# A fitted model's guesses for real and hypothetical materials (not calculations)

tetragonal AlAs3BGa (space group I-42d); ML-r2SCAN+rVV10 and r2SCAN; highest longitudinal piezoelectric coefficient g 12 mV m/N
tetragonal Ca3O7Ti2(001) surface (space group P4212), from the bulk band edges; ML-DFT-HSE06; CBM depth below vacuum 1.4 eV
tetragonal Ca2IrPd3Sb4 (space group P-4m2); ML-DFT-r2SCAN; cohesive energy including spin-orbit coupling 3.9 eV/atom
triclinic B3F12Na2Rb (space group P1); ML-DFT-r2SCAN; vibrational frequency with the highest IR intensity 1096 cm⁻¹
orthorhombic La3PdSn3 (space group Pmmn); ML-DFT-r2SCAN; net magnetization 0.00 μ_B/atom
orthorhombic CrIrPd10V4 (space group Amm2); ML-DFT-r2SCAN; imaginary part of the interband dielectric function at 1 eV 51
orthorhombic GaP3Sr3 (space group Pnma); ML-r2SCAN+rVV10; c-axis hole mass mh,c 1.4 m₀
orthorhombic BaBiIrSb (space group Cmcm); ML-r2SCAN+rVV10; imaginary part of the relative permittivity at 633 nm 15